Surrogate-model predictions

compound	method	remark	ideal work of separation [J m⁻²]
PrB6(111) deposited on AlPO4(0001)	ML-estimated r²SCAN+rVV10	this method failed a lab check: work of separation	1.2
Ti3Al(10-10) deposited on CuAl2(110)	ML-estimated r²SCAN+rVV10	-	3.4
RuO2(110) deposited on GaS(0001)	ML-estimated r²SCAN+rVV10	this method failed a lab check: work of separation	0.4
HfB2(10-11) deposited on bcc W(100)	ML-estimated r²SCAN+rVV10	-	4.9
P-3m1 Ta2C(0001) on P63mc ZnO(10-10)	ML-estimated r²SCAN+rVV10	this method failed a lab check: work of separation	3.4
La(001) on HfSi2(101) (C49 structure)	ML-estimated r²SCAN+rVV10	this method has passed no lab check, and failed one on pairs that react	2.5
P-421m AgYTe2(001) on R-3m BaSiF6(10-10)	ML-estimated r²SCAN+rVV10	-	0.5
Pb(100) deposited on AgGaTe2(110)	ML-estimated r²SCAN+rVV10	this method failed a lab check: work of separation	0.5
HfRu(100) deposited on Sr2Nb2O7(010)	ML-estimated r²SCAN+rVV10	this method failed a lab check: work of separation	2.7
NbGe2(10-11) deposited on AlN(11-20)	ML-estimated r²SCAN+rVV10	this method failed a lab check: work of separation	1.9
GaS(0001) deposited on K2Pt(111)	ML-estimated r²SCAN+rVV10	-	0.3
FeNi(001) deposited on NiAl(110)	ML-estimated r²SCAN+rVV10	-	3.7
Im-3m Na(100) on P63/mmc Ru2B3(10-10)	ML-estimated r²SCAN+rVV10	-	1.6
BaTiSi3O9(0001) deposited on CaF2(111)	ML-estimated r²SCAN+rVV10	-	1.1
CoSi(100) deposited on Ba2ZnSb2(010)	ML-estimated r²SCAN+rVV10	this method failed a lab check: work of separation	1.1
Hf2Te(100) deposited on AgAlSe2(101)	ML-estimated r²SCAN+rVV10	this method failed a lab check: work of separation	1.2